Read every value below as a machine-learned estimate of what the stated method would give, not as a calculation or measurement. Some random noise has been added.

Going by surrogate r2SCAN+rVV10, the separation energy per unit area (after relaxation, impurity kept on the side that minimizes the energy) for the interface between Os(0001) and CrB-type VB(111) containing 8.6e14 atoms/cm² of B (remark: this method has passed no lab check, and failed one on pairs that react) should be 5.4 J/m2.
The surrogate r2SCAN functional places the segregation energy (best interface site versus semiconductor bulk, negative values favour pile-up) for substitutional Te on the Ge site at the interface between ScAs and Ge(001) (remark: an idealized interface) at -2.54 eV.
For the pair binding energy (neutral charge states, negative if unbound) for the nearest-neighbour configuration of one Re atom in place of a host Sn atom and a vacancy left by a missing O atom in litharge-type SnO, the surrogate HSE06 value is 1.7 eV.
The surrogate r2SCAN functional places the work of separation for the Sb(0001)/B-ended aluminium diboride-type HfB2(0001) boundary decorated with 2.9 atoms of F per square nanometre (remark: not checked against measurements) at about 0.60 J/m².
For the relaxed work of separation for the Pt(111)/baddeleyite-type ZrO2(001) interface with an amount of C equivalent to 0.13 ML (remark: not checked against measurements), the surrogate r2SCAN value is 1.0 J/m2.
The surrogate HSE06 number for the neutral-state binding energy of the nearest-neighbour configuration of an interstitial Ag atom and In substituting for Ge in Ge is 1.5 eV.
The pair binding strength (energy by which the neutral pair lies below its separate neutral constituents) for an extra Au atom between lattice sites directly beside a single Nb atom replacing Sn in SnO2, according to surrogate HSE06, is 1.02 eV.
For the B interstitial sitting between the NbB (relaxed from COD 1511254) film and the Ge(111) surface (remark: an idealized interface), the minimum segregation energy (interface minus semiconductor interior, at the most favourable site) expected from surrogate r2SCAN is -3.85 eV.
Surrogate HSE06 | the defect formed when a single Sb vacancy captures an interstitial O atom in GaSb | binding energy (cost of moving the two defects far apart, all species neutral) | 2.6 eV
Within the surrogate HSE06 approximation, the neutral-pair binding energy for S at a site normally held by Ge paired with substitutional Mo on the Ge site at nearest-neighbour distance in germanium takes the value 1.7 eV.
The predicted segregation energy (final minus initial energy as the dopant leaves the semiconductor interior for the best interface site) for a single Al interstitial in the interfacial region of Yb3Si5 (AlB2 type with ordered vacancies)/SiGe(001) (remark: an idealized interface), using surrogate r2SCAN, is -2.7 eV.
With exchange and correlation described by surrogate r2SCAN, the interfacial segregation energy for Sn on a host lattice site at the junction of Pt2Sn3 and Si(001) (remark: an idealized interface) is about -0.6 eV.
For the Rh(001)/orthorhombic perovskite-type LaScO3(100) boundary decorated with H at a dose of 3.3e14 cm^-2 (remark: not checked against measurements), surrogate r2SCAN gives the relaxed interfacial work of separation as 1.2 J/m2.
Density functional theory with surrogate r2SCAN+rVV10 puts the relaxed work of separation (cost per unit area of detaching the film, with the impurity on the more favourable face) for Rh(111) in contact with cubic perovskite-type KTaO3(110) across an interface containing N at 8.9 atoms per nm² (remark: this method failed a lab check: a work of adhesion's change between two substrates) at about 0.7 J/m².
With exchange and correlation described by surrogate r2SCAN, the interfacial work of separation for the interface between Pt(001) and PtCoO2(11-20) (delafossite structure) containing Mg at a dose of 1.3e15 cm^-2 (remark: not checked against measurements) is about 2.50 J/m².
Property: neutral binding energy (referenced to the two isolated neutral defects, positive if pairing is favoured); system: the first-neighbour pair formed by the Te-on-O substitution and the H-on-O substitution in α-quartz SiO2; surrogate HSE06 value: 0.2 eV.
[surrogate HSE06] The binding energy (separated minus paired, all defects neutral) for Sb on the Ge sublattice immediately neighbouring one Se atom in place of a host Ge atom in germanium is about 0.5 eV.
